{"formula": "(130) Ca3SSe2 surface", "sg": "Immm", "xc": "ML-r2SCAN+rVV10", "specific surface energy [J m⁻²]": 0.6}
{"formula": "(111) CoAlCl6 surface", "sg": "Fm-3m", "xc": "ML-DFT-r2SCAN", "specific surface energy [J m⁻²]": 0.1}
{"formula": "MnFe4Si3", "sg": "P4/mmm", "case": "(212) surface", "xc": "ML-DFT-PBEsol", "specific surface energy [J m⁻²]": 2.7}
{"formula": "(012) Pu2Cu7Si6Mo2Pt7 surface", "sg": "Fmm2", "xc": "ML-DFT-r2SCAN", "specific surface energy [J m⁻²]": 1.7}
{"formula": "In3AsSb2", "sg": "Cc", "case": "(101) surface", "xc": "ML-r2SCAN+rVV10", "specific surface energy [J m⁻²]": 0.6}
{"formula": "(10-5) Rb4LiNb5O15 surface", "sg": "Pm", "xc": "ML-DFT-r2SCAN", "specific surface energy [J m⁻²]": 0.8}
{"formula": "(-211) Gd2NBr3 surface", "sg": "P-1", "xc": "ML-DFT-r2SCAN", "specific surface energy [J m⁻²]": 0.2}
{"formula": "(311) CdSc2S4 surface", "sg": "Fd-3m", "xc": "ML-r2SCAN+rVV10", "specific surface energy [J m⁻²]": 0.9}
{"formula": "(10-17) PbCr2SmO6 surface", "sg": "R3", "xc": "ML-DFT-r2SCAN", "specific surface energy [J m⁻²]": 1.2}
{"formula": "(101) MgNb2Se4 surface", "sg": "Cmce", "xc": "ML-DFT-r2SCAN", "specific surface energy [J m⁻²]": 0.8}
{"formula": "(110) Sc2Au surface", "sg": "I4/mmm", "xc": "ML-DFT-r2SCAN", "specific surface energy [J m⁻²]": 1.3}
{"formula": "(20-23) HfVB4 surface", "sg": "P6/mmm", "xc": "ML-DFT-r2SCAN", "specific surface energy [J m⁻²]": 2.8}
{"formula": "(110) Ba2Cd(BO3)2 surface", "sg": "Pbcn", "xc": "ML-DFT-r2SCAN", "specific surface energy [J m⁻²]": 0.7}
{"formula": "(10-17) GeSb2S4 surface", "sg": "R3m", "xc": "ML-r2SCAN+rVV10", "specific surface energy [J m⁻²]": 0.3}
{"formula": "NaBa3Ru2O9", "sg": "P63/mmc", "case": "(10-11) surface", "xc": "ML-DFT-r2SCAN", "specific surface energy [J m⁻²]": 0.7}
{"formula": "(10-11) MnNi4Al2Ge surface", "sg": "R-3m", "xc": "ML-DFT-r2SCAN", "specific surface energy [J m⁻²]": 1.8}
{"formula": "MnZrO3", "sg": "Pnma", "case": "(001) surface", "xc": "ML-DFT-r2SCAN", "specific surface energy [J m⁻²]": 1.2}
{"formula": "(100) Ba3SrSc2Ta2O12 surface", "sg": "P4_2/mcm", "xc": "ML-DFT-r2SCAN", "specific surface energy [J m⁻²]": 1.3}
{"formula": "(011) AcLuO3 surface", "sg": "Ibca", "xc": "ML-DFT-r2SCAN", "specific surface energy [J m⁻²]": 1.1}
{"formula": "(100) In2Sn6Bi5Se5 surface", "sg": "C2/m", "xc": "ML-DFT-r2SCAN", "specific surface energy [J m⁻²]": 0.2}
{"formula": "(12-2) Cs2Zn2ZrSe4S surface", "sg": "P-1", "xc": "ML-r2SCAN+rVV10", "specific surface energy [J m⁻²]": 0.4}
{"formula": "(101) Sr2Ag3Ga5 surface", "sg": "Ibam", "xc": "ML-DFT-r2SCAN", "specific surface energy [J m⁻²]": 0.8}
{"formula": "(001) ZrNbB2 surface", "sg": "P4/mmm", "xc": "ML-DFT-r2SCAN", "specific surface energy [J m⁻²]": 2.4}
{"formula": "(110) CdGeAsP surface", "sg": "Cc", "xc": "ML-r2SCAN+rVV10", "specific surface energy [J m⁻²]": 0.8}